At the ML-r²SCAN level, Ti3VGa2C2 (P3m1) shows an E_form of -0.78 eV/atom.
According to ML-r²SCAN, the (010) surface of ZrWO5 (P21/c) (from the bulk band edges) has an ionization potential (IP) of 8.34 eV.
According to ML-r²SCAN, CuHg2AlS4 (I-4) (calculated at 300 K) has an isotope-pure lattice thermal conductivity (LTC) of 0.83 W/m·K.
At the ML-r2SCAN+rVV10 level, NaBeLaSeS2(33-1) (Cc) shows an ionization potential (IP) of 5.34 eV.
At the ML-r²SCAN level, Ag3Sn2Ge (Cmc2_1) shows an unscreened plasma frequency of 4.53 eV.
According to ML-r²SCAN, MgTi6N8(110) (Fm-3m) has a specific surface energy of 2.09 J/m².
According to ML-r2SCAN+rVV10, amorphous B52N48 at 3.126 g/cm³ (remark: a learned potential made the glass) has an E_form of -0.84 eV/atom.
According to ML-r2SCAN+rVV10, a CsCl-type PrHg(100)/tetragonal Ba2ZrO4(001) stack (remark: this method failed a lab check) has a separation work of 1.13 J/m².
According to ML-r²SCAN, ZnAlSbS (R3m) has a predicted bandgap energy of 0.28 eV.
According to ML-r²SCAN, Al3Y on amorphous Al2O3 with 7 O/nm² between them (remark: a learned potential made the glass; this method failed a lab check) has an EWF of 3.43 eV.
According to ML-r2SCAN+rVV10, amorphous Si56Zn35W9 oxide (remark: a learned potential made the glass) has a density ρ of 3.58 g/cm^3.
At the ML-r2SCAN+rVV10 level, Si3Hg2Se(0001) (P-3m1) shows a specific surface energy of 0.24 J/m².